These calculated values have been blurred a little, so none is exact.

In the case of a-HfSiO₄ with a crystalline Zr₃NbN₄ metal gate, with 7 O/nm² at the interface (remark: a learned potential made the glass), the unrelaxed interfacial separation energy per unit area from approximate r2SCAN is about 3.1 J m⁻².
Approximate r2SCAN+rVV10 with HSE06 band edges EF − Ev at the interface for a TaSi₂(101̄0) [P6₄22] contact on MgSe₂(100) [Pa3̄] (remark: this method failed a lab check: a barrier's change between two metals on one substrate): about 2.0 eV.
The pairing energy (energy released on pairing) for neutral defects that approximate HSE06 assigns to Mg_Ga–Ge_Ga in monoclinic gallium sesquioxide is 4.20 eV.
Result for O_N–Ge_Ga in wurtzite gallium mononitride, approximate HSE06 level, E_CBM - E(+2/0): 0.7 eV.
In the approximate r2SCAN with HSE06 band edges description of a-Al₂O₃ with a Mo₃Au metal gate (remark: a learned potential made the glass; doubtful), the EF − Ev at the interface is 4.0 eV.
In the case of C on O's site next to N on O's site in β-Ga2O3 (C2/m) (remark: C_O–N_O(+4) may not be converged; the host may rearrange around C_O–N_O(+4)), the pairing energy (energy released on pairing) for C_O (q = +4) + N_O (q = 0) ⇌ (C_O–N_O) (q = +4) from approximate PBE0 is 1.01 eV.
Within the approximate HSE06 approximation, the highest TS energy among impurity hops for N migration by the vacancy mechanism in TiO2 (I41/amd, anatase, on O's site, paired with a vacancy of O, charge +1) (remark: The lowest form's or the saddle's largest moves, in the smaller cell and then in HSE06, add up to over 0.8 Å, so HSE06's value is less sure) takes the value about 0.87 eV.
